Estimated by a model fitted to DFT

## HfO2 (space group P21/c), +3 state of Bi atom at an interstitial site, monoclinic
ML-estimated r2SCAN results
diffusion barrier: 2.26 eV

## β-Ga2O3, one Nb atom in place of a host Ga atom next to a single Mo atom replacing Ga
estimated HSE06 results
binding energy (positive if they attract) (Mo_Ga(+2) + Nb_Ga(+2) → Mo_Ga–Nb_Ga(+4)): -1.26 eV

## 4H-SiC (space group P63mc), Ge_C-V_Si complex
ML-estimated HSE06 results
remark: shallow levels aren't counted
location of ε(+1/0) above the valence band edge: 0.72 eV

## orthorhombic Si2N2O, Mg_int in the 0 charge state
ML-estimated r2SCAN results
migration barrier: 0.68 eV